Machine-learning estimates, not calculations

tantalum(V) nitride (110) (Cmcm) on potassium sulfate (100) (Pnma) / estimated r2SCAN+rVV10 / work of separation: 0.71 J/m^2